Hf₂Rh₃Zn in P-3m1 / ML-r²SCAN / R(450 nm) 38.9 %
Eu₄Cu₈Ir₃Rh₉ in Imm2 / ML-r²SCAN / R(450 nm) 59.2 %
ZrAu₆Al₂ in P-3m1 / ML-r²SCAN / R(450 nm) 52.6 %
SrCa₂LaIn₄ in R-3m / ML-r²SCAN / R(450 nm) 63.1 %
Gd₆Al₃Pt₂Rh₁₈ in R-3m / ML-r²SCAN / R(450 nm) 59.2 %
Ni₈AuAl₂ in C2/m / ML-r²SCAN / R(450 nm) 55.6 %
KCu₂Au₃ in Cm / ML-r²SCAN / R(450 nm) 51.6 %
Sr₂Ni₂Sn in Immm / ML-r²SCAN / R(450 nm) 47.2 %
La5Sb4S in R-3m / ML-r²SCAN / R(450 nm) 35.9 %
V₂FeIr in P4/mmm / ML-r²SCAN / R(450 nm) 58.2 %
HfMg₂Rh₂ in I4/mmm / ML-r²SCAN / R(450 nm) 44.1 %
MgScCu₃Au₃ in P-3m1 / ML-r²SCAN / R(450 nm) 49.5 %
Nb₅Co₃Sb₂Ir₈ in P4/mmm / ML-r²SCAN / R(450 nm) 57.5 %
LaYInGa in F-43m / ML-r²SCAN / R(450 nm) 62.0 %
SrPd₂CuGa₄ in R-3m / ML-r²SCAN / R(450 nm) 44.7 %
Li₄ZnIn₇ in P-3m1 / ML-r²SCAN / R(450 nm) 79.8 %
Mn₄Si₄Pd₉Pt₃ in I4mm / ML-r²SCAN / R(450 nm) 51.6 %
Y₆Si₂Te₃S in C2/m / ML-r2SCAN+rVV10 / R(450 nm) 31.2 %
GaFe₄Rh in F-43m / ML-r²SCAN / R(450 nm) 54.8 %
Sr₄Ca₆Ni₁₅Au₅ in Pmm2 / ML-r²SCAN / R(450 nm) 49.7 %
Heusler TmPd₂In / ML-r²SCAN / R(450 nm) 27.0 %
Ca₂MgAu₃P₄ in P-4m2 / ML-r²SCAN / R(450 nm) 39.4 %
YZrGe in I4/mmm / ML-r²SCAN / R(450 nm) 43.5 %
Ca₂Ga₄CoGe₃ in P-4m2 / ML-r²SCAN / R(450 nm) 55.1 %
PdAu4Ge in P-3m1 / ML-r²SCAN / R(450 nm) 55.7 %
Hf₄Zn₂GaNiPt₅ in P312 / ML-r²SCAN / R(450 nm) 47.3 %
Ta₄ZnC₂ in Cmcm / ML-r²SCAN / R(450 nm) 47.7 %
Pr2GeAs in Cmcm / ML-r²SCAN / R(450 nm) 39.9 %
BaNiMn₂ in R-3m / ML-r²SCAN / R(450 nm) 45.6 %
Zr2Co2Si in C2/c / ML-r²SCAN / R(450 nm) 51.6 %
Cu5MgS4 in Aem2 / ML-r²SCAN / R(450 nm) 23.6 %
Sc₂MgIn₉ in P4/mmm / ML-r²SCAN / R(450 nm) 71.1 %